Sr4FeSbO8 in No. 65 by ML-r2SCAN+U and HSE06 -> total (electronic + ionic) dielectric constant 20
Hg2UO4 in No. 15 by ML-r2SCAN -> total (electronic + ionic) dielectric constant 17
CuBF4 in No. 82 by ML-r2SCAN -> total (electronic + ionic) dielectric constant 4.8
FrCa2Ta3O10 in No. 20 by ML-r2SCAN -> total (electronic + ionic) dielectric constant 38
LiFeO2 in Pc by ML-r2SCAN+U and HSE06 -> total (electronic + ionic) dielectric constant 8
Na2W2O7 in No. 5 by ML-r2SCAN and HSE06 -> total (electronic + ionic) dielectric constant 14
Ti2Cu2Sn9O25 in No. 176 by ML-r2SCANh -> total (electronic + ionic) dielectric constant 18
GeBeS2 in No. 33 by ML-r2SCANh -> total (electronic + ionic) dielectric constant 11
Al2Ge2S7 in Pmn21 by ML-r2SCAN -> total (electronic + ionic) dielectric constant 7
Tl3VF6 in No. 12 by ML-r2SCAN+U and HSE06 -> total (electronic + ionic) dielectric constant 18
AgAlGeO4 in No. 2 by ML-r2SCAN -> total (electronic + ionic) dielectric constant 7
CaCd2N2 in No. 140 by ML-r2SCAN -> total (electronic + ionic) dielectric constant 32
ZnAlPSe in No. 7 by ML-HSEsol -> total (electronic + ionic) dielectric constant 9
AcVO3 in No. 144 by ML-r2SCAN+U and HSE06 -> total (electronic + ionic) dielectric constant 24
SrYBeAgTe3S in No. 63 by ML-r2SCAN -> total (electronic + ionic) dielectric constant 16
Sr2Zn2SbAsO in No. 107 by ML-r2SCAN and r2SCAN+rVV10 -> total (electronic + ionic) dielectric constant 20
RbKAgF6 in No. 8 by ML-r2SCAN -> total (electronic + ionic) dielectric constant 7
RbTl3Pt4F12 in No. 12 by ML-r2SCAN and HSE06 -> total (electronic + ionic) dielectric constant 10
Pr10Bi8O27 in No. 1 by ML-r2SCAN -> total (electronic + ionic) dielectric constant 20
La2SnS5 in No. 14 by ML-r2SCAN -> total (electronic + ionic) dielectric constant 19
Mg2LaSbO6 in R3 by ML-r2SCAN -> total (electronic + ionic) dielectric constant 15
Ca4W4N2O13 in No. 144 by ML-r2SCAN -> total (electronic + ionic) dielectric constant 21
Cs6Ga2Ge3O12 in Fdd2 by ML-r2SCAN -> total (electronic + ionic) dielectric constant 9
Ba4Ca2Os6O12(CN2)3N2 in No. 2 by ML-PBE0 -> total (electronic + ionic) dielectric constant 13